Approximate values: calculated results with some random noise added.

Evaluating the ΔE$_{c}$ (second layer relative to the first layer) for In0.25Al0.0625Ga0.6875Sb/In0.125Ga0.875As0.3125Sb0.6875 on InAs(110) with approximate HSE06 + spin-orbit coupling gives about -0.40 eV.
For a zirconium–germanium defect pair (ZrAl–GeAl) in sapphire (aluminium oxide), the acceptor level (-/0) below E$_{c}$ expected from approximate HSE06 is about 1.10 eV.
Approximate r2SCAN with HSE06 band edges predicts the Schottky barrier height for holes for Ag$_{3}$Sn on a ZnO(0001) substrate (remark: this method failed its lab check) to be 2.7 eV.
For an oxygen vacancy (VO) in hafnon (hafnium orthosilicate), the transition level (0/2+) above E$_{v}$ at the approximate PBE0 level of theory is about 3.11 eV.
Going by approximate r2SCAN with HSE06 band edges, the Schottky barrier height for electrons for Pt$_{2}$Ga$_{3}$ on a GaP(110) substrate (remark: this method failed its lab check) should be about 1.50 eV.
We consider monolayer ZrSe$_{2}$ on an Au(110) electrode, for which the approximate r2SCAN+rVV10 unrelaxed work of adhesion is about 0.09 J/m2.
Next is the interface of AlGaAs (Al content 68.75%) with Al$_{0.5625}$Ga$_{0.4375}$As$_{0.4375}$P$_{0.5625}$, strained to GaAs (001), where approximate HSE06 + spin-orbit coupling puts the ΔE$_{v}$ (first layer relative to the second layer) at 0.2 eV.
What does approximate HSE06 + spin-orbit coupling give for the ΔE$_{v}$ (first layer relative to the second layer) of the interface of MgSTe (Te content 12.5%) with HgMgS (Hg content 56.25%), strained to GaAs (001)? about 0.1 eV.
For the lowest obtained energy ΔE$_{min}$ at 3.81 Å defect spacing and charge -3, measured from the closest-pair configuration for a nitrogen–carbon defect pair (NO–CO) in ordered Hf$_{0.5}$Zr$_{0.5}$O$_{2}$ (Pc, ordered alloy) (remark: a level of C_O–N_O may be missing), the approximate r²SCAN value is 0.17 eV.
The table lists the approximate r2SCAN+rVV10 with HSE06 band edges ΔE$_{c}$ (top layer relative to the bottom layer) for a WSi$_{2}$N$_{4}$/HfNCl heterobilayer as about 1.39 eV.
Applied to oxygen-vacancy-assisted migration of oxygen-site chlorine in α-quartz germanium oxide (q=+1), approximate HSE06 gives the maximum E$_{saddle}$ among steps that move the dopant as about 4.1 eV.
[approximate HSE06 + spin-orbit coupling] The ΔE$_{v}$ (first layer relative to the second layer) for the interface of InP with Cd$_{0.3125}$Mg$_{0.6875}$S$_{0.125}$Se$_{0.875}$, strained to InP (110) is 0.98 eV.
The table lists the approximate PBE0 pair binding energy (> 0 is attractive) for (N$_{\mathrm{O}}$–Si$_{\mathrm{La}}$)$^{2-}$ formed from N$_{\mathrm{O}}^{-}$ + Si$_{\mathrm{La}}^{-}$ for a silicon–nitrogen defect pair (SiLa–NO) in hexagonal lanthanum(III) oxide as 0.4 eV.
For reference, the approximate r²SCAN vacancy formation energy (VFE) for Cu migration by the vacancy mechanism in Pt (Fm-3m, fcc, on Pt's site, paired with a vacancy of Pt) is 0.87 eV.
If you need the metastable acceptor ionization energy (-/0) for a vacancy–tin defect pair (VIn–SnIn) in c-indium sesquioxide, approximate r²SCAN gives 1.13 eV.
Based on approximate PBE0, the transition level (+/3+) above E$_{v}$ for a hydrogen–vacancy defect pair (H$_{\mathrm{i}}$–V$_{\mathrm{O}}$) in ZrSiO$_{4}$ (zirconium orthosilicate) (I4$_{1}$/amd) (remark: the atom fills the vacancy) is estimated at 2.96 eV.
The metastable double acceptor level (2-/-) above E$_{v}$ that approximate HSE06 assigns to a vacancy–niobium defect pair (VTi–NbTi) in tetragonal strontium titanium oxide (I4/mcm) (remark: sensitive to the host's soft mode; the perfect host can distort, which the reference lacks; Nb_Ti–v_Ti can rearrange into a lower defect) is 1.46 eV.
